Learned estimates of DFT results (not first-principles results)

bilayer CsTaCl6; ML-r2SCAN+rVV10 (remark: this method failed a lab check); separation work 0.220 J/m²
Bi2Te2S homobilayer; ML-r2SCAN+rVV10 (remark: this method failed a lab check); separation work 0.289 J/m²
InS homobilayer; ML-r2SCAN+rVV10 (remark: this method failed a lab check); separation work 0.244 J/m²
InSeI homobilayer; ML-r2SCAN+rVV10 (remark: this method failed a lab check); separation work 0.205 J/m²